tetragonal Hf2Te3 (P4/nmm, #129), (110) surface plane by ML-r2SCAN+rVV10 -> work function 4.25 eV
orthorhombic La6CrO12 (Ama2, #40) by ML-r2SCAN -> electronic permittivity by r2SCAN 4.63
monoclinic CdGe7P2 (P2_1/c, #14), (111) surface plane by ML-r2SCAN -> ionization energy 4.81 eV
P-3m1 SnSe2(0001) on P-4m2 InGaAs2(001) [zincblende (100)] by ML-r2SCAN+rVV10 with HSE06 band edges -> valence offset (film less substrate) -1.05 eV
tetragonal BiMnAsO5 (I4/mmm, #139), neutral As vacancy, As-rich by ML-r2SCAN+U -> formation energy 5.91 eV
tetragonal FePt(101)/orthorhombic PdGe(011) by ML-r2SCAN+rVV10 (remark: this method failed a lab check) -> work of separation 2.70 J/m²
tetragonal Ca5Zn4InFeRh2 (P-42m, #111), (101) surface plane by ML-r2SCAN -> work function 2.82 eV
a-YSiAlON (15.2 at.% Y, 14.4 at.% Si, 10.4 at.% Al, 44.9 at.% O and 15 at.% N) by an ML model of a learned potential -> density 3.84 g/cm³